# ML estimates for possibly hypothetical materials (not calculations)

ML-r2SCAN run on CuSe (P-6m2) finished: density of states at the Fermi level with spin-orbit coupling = 0.518 per eV per atom